# Output of a DFT surrogate for known or invented materials (not simulated directly)

ML-r²SCAN run on Zr4Cr23Ge12C6 (No. 166) finished: elastic shear modulus = 102 GPa